V6GaAs (space group Pm-3) / ML-r²SCAN / DOS at EF 1.26 per eV per atom
intermetallic Y3PdAl3Zn2 (space group P-62m) / ML-r²SCAN / second-order elastic constant C13 67 GPa
calcium rubidium cobalt fluoride Ca2RbCoF8 (space group Cmmm) / ML-r²SCAN+U / second-order elastic constant C11 145 GPa
Ba2ZnO2Br2 (space group I4/mmm) / ML-r²SCAN / spacing of the two lowest CBs 1.37 eV
cubic KAlO2 / ML-r²SCAN / density of states effective mass of holes 7.2 m₀
MgCu2(110) (Fd-3m)/tantalum disilicide (0001) (P6_422) interface / ML-r²SCAN+rVV10 / shortest interatomic distance across the interface 2.30 Å
sodium silicide NaSi (space group C2/c) / ML-r²SCAN / valence-band Fröhlich constant 1.46
intermetallic La4Zn3Mg (space group P6_322) / ML-r²SCAN / E-modulus 56 GPa